bcc tantalum, Ru in dilute solid solution; ML-r2SCAN; heat of solution from its element -1.34 eV
Fe2Ni3Rh3 (No. 47), (100) surface; ML-r2SCAN; surface energy 2.37 J/m²
SiSn9Ge2S18 (No. 174); ML-r2SCAN+rVV10; predicted band gap 0.74 eV
Li2Cu2US4 (C2/m), (001) surface, from the bulk band edges; ML-r2SCAN; ionization energy 4.08 eV